Output of a DFT surrogate (not first-principles results)

SrCaRh2N2 (P-4m2)
functional: ML-DFT (r2SCAN)
wavelength of the reflectance dip: 523 nm

Zr2VAl (P4/mmm)
functional: ML-DFT (r2SCAN)
interband contribution to ε2 at 0.5 eV: 37.0

CaZnSeS (Pca2_1)
functional: ML-r2SCAN shifted to the HSE06 gap
E_onset (direct absorption, α = 10/μm): 4.05 eV

Ca2ScAlS5 (Cmc2_1)
functional: ML-r2SCAN shifted to the HSE06 gap
refractive index along the c axis at 589 nm: 2.41